- YB4(100) grown on Sb2Te2Se(0001): ML-r2SCAN+rVV10 (remark: this method failed a lab check) work of separation 1.4 J/m²
- Fd-3m LaRu2(111) on Cmcm SnSe(010): ML-r2SCAN+rVV10 (remark: this method failed a lab check) work of separation 1.9 J/m²
- Ta3AlC2(0001) grown on VH2(111): ML-r2SCAN+rVV10 (remark: this method failed a lab check) work of separation 4.1 J/m²
- ZnGa2Se4(100) grown on GaTe(20-1): ML-r2SCAN+rVV10 (remark: this method failed a lab check) work of separation 0.2 J/m²
- MgTi2O5(110) grown on Lu2SiO5(20-1): ML-r2SCAN+rVV10 (remark: this method failed a lab check) work of separation 1.4 J/m²
- Nb2Se9(001) grown on Cs2O(0001): ML-r2SCAN+rVV10 (remark: this method failed a lab check) work of separation 0.5 J/m²
- P-4m2 Ga2AsP(112) [zincblende (110)] on P-4m2 HgCdTe2(001) [zincblende (100)]: ML-r2SCAN+rVV10 (remark: this method failed a lab check) work of separation 0.3 J/m²
- CaGa2As2(10-14) grown on Cu3TaS4(110): ML-r2SCAN+rVV10 (remark: this method failed a lab check) work of separation 0.9 J/m²
- AlNbO4(001) grown on BaHI(001): ML-r2SCAN+rVV10 (remark: this method failed a lab check) work of separation 0.3 J/m²
- rhombohedral LaAlO3(10-11) grown on rhombohedral LaAlO3(0001), coincidence cell 2: ML-r2SCAN+rVV10 (remark: this method failed a lab check) work of separation 3.2 J/m²
- P63/mmc Ti3Al(0001) on Fm-3m Pd(100): ML-r2SCAN+rVV10 (remark: this method failed a lab check) work of separation 5.7 J/m²
- Cu2CdSnS4(001) grown on InAs(110): ML-r2SCAN+rVV10 (remark: this method failed a lab check) work of separation 0.5 J/m²
- P63/mmc Hf(0001) on P42/mnm MoO2(101): ML-r2SCAN+rVV10 (remark: this method failed a lab check) work of separation 4.6 J/m²
- Pnma NiGe(001) on Fd-3m ZrW2(111): ML-r2SCAN+rVV10 (remark: this method failed a lab check) work of separation 4.4 J/m²
- GeSe(001) grown on ZnGeAs2(100): ML-r2SCAN+rVV10 (remark: this method failed a lab check) work of separation 0.6 J/m²
- BeO(10-10) grown on Ca2SnO4(111): ML-r2SCAN+rVV10 (remark: this method failed a lab check) work of separation 1.3 J/m²
- Ho(10-10) grown on cubic LaAlO3(110): ML-r2SCAN+rVV10 (remark: this method failed a lab check) work of separation 2.0 J/m²
- Ba2NF(01-12) grown on NiF2(100): ML-r2SCAN+rVV10 (remark: this method failed a lab check) work of separation 0.8 J/m²
- Th3Sb4(110) grown on perovskite CaSnO3(001): ML-r2SCAN+rVV10 (remark: this method failed a lab check) work of separation 2.2 J/m²
- AgCoO2(0001) grown on CaMg2N2(0001), coincidence cell 2: ML-r2SCAN+rVV10 (remark: this method failed a lab check) work of separation 1.6 J/m²
- Tl(0001) grown on monoclinic HfO2(10-1): ML-r2SCAN+rVV10 (remark: this method failed a lab check) work of separation 0.6 J/m²
- CaCl2(110) grown on SnS2(0001): ML-r2SCAN+rVV10 (remark: this method failed a lab check) work of separation 0.1 J/m²
- PbSe(111) grown on Ge(100): ML-r2SCAN+rVV10 (remark: this method failed a lab check) work of separation 0.8 J/m²
- Ni3Se2(10-11) grown on CuRhO2(01-12): ML-r2SCAN+rVV10 (remark: this method failed a lab check) work of separation 1.2 J/m²
- P63mc ZnO(10-10) on P63mc CdSe(11-20): ML-r2SCAN+rVV10 (remark: this method failed a lab check) work of separation 0.8 J/m²
- Gd2BiO2(001) grown on TeO3(0001): ML-r2SCAN+rVV10 (remark: this method failed a lab check) work of separation 5.4 J/m²
- CaWO4(001) grown on Ge(100), coincidence cell 2: ML-r2SCAN+rVV10 (remark: this method failed a lab check) work of separation 0.5 J/m²
- I41md TaP(101) on Pm-3m Ca3BiN(110): ML-r2SCAN+rVV10 (remark: this method failed a lab check) work of separation 1.4 J/m²
- NdB6(111) grown on SrTa2O6(100): ML-r2SCAN+rVV10 (remark: this method failed a lab check) work of separation 0.9 J/m²
- RbO(011) grown on HfS2(0001): ML-r2SCAN+rVV10 (remark: this method failed a lab check) work of separation 0.5 J/m²
- Mg2Ge(110) grown on Sr2B2O5(001): ML-r2SCAN+rVV10 (remark: this method failed a lab check) work of separation 1.0 J/m²
- Ag(111) grown on Co2FeAl(111), coincidence cell 4: ML-r2SCAN+rVV10 (remark: this method failed a lab check) work of separation 2.8 J/m²